Estimates for ideal, clean interfaces

Compound & Functional & Remark & Work of separation [J/m²] \\
\hline
Zr$_{2}$Ni (110) on YOF (0001) & estimated r2SCAN+rVV10 & this method failed a lab check: work of separation & 0.96 \\
BaPd (010) on Cu$_{2}$HgGeS$_{4}$ (110) & estimated r2SCAN+rVV10 & this method failed a lab check: work of separation & 1.65 \\
Ti$_{3}$InN (100) on CaHBr (001) & estimated r2SCAN+rVV10 & this method failed a lab check: work of separation & 0.32 \\
Ru (0001) on RbHoS$_{2}$ (10-14) & estimated r2SCAN+rVV10 & this method failed a lab check: work of separation & 1.5 \\
P6/mmm BaAg5(0001) on Pm-3m SmRh(111) & estimated r2SCAN+rVV10 & - & 2.23 \\
R-3m Ti5Al2C3(0001) on P63/mmc Ta3AlC2(0001) & estimated r2SCAN+rVV10 & - & 5.28 \\
CuPd(110) on TiB(101) (FeB structure) & estimated r2SCAN+rVV10 & this method has passed no lab check, and failed one on pairs that react & 3.66 \\
P-3m1 MgCl2(0001) on Cmcm AgCuS(001) & estimated r2SCAN+rVV10 & - & 0.17 \\
I-4 ZnAl2Se4(001) on P-31m BaSb2O6(10-12) & estimated r2SCAN+rVV10 & - & 1.61 \\
Pbam Ti9Se2(100) on Fm-3m NbN(100) & estimated r2SCAN+rVV10 & - & 3.76 \\
Ta$_{2}$Se (001) on LaSb (100) & estimated r2SCAN+rVV10 & - & 0.59 \\
YNi$_{2}$ (110) on ferroelectric orthorhombic HfO$_{2}$ (110) & estimated r2SCAN+rVV10 & this method failed a lab check: work of separation & 2.64 \\
ScNiBi (110) on Mg$_{2}$Si (110) & estimated r2SCAN+rVV10 & - & 2.03 \\
P-31m SrSb2O6(10-12) on I41/a CaZnF4(001) & estimated r2SCAN+rVV10 & - & 1.2 \\
Cu$_{2}$SnTe$_{3}$ (101) on SnS$_{2}$ (0001) & estimated r2SCAN+rVV10 & this method failed a lab check: work of separation & 0.37 \\
YH$_{2}$ (110) on Li$_{2}$CeP$_{2}$ (0001) & estimated r2SCAN+rVV10 & this method failed a lab check: work of separation & 1.46 \\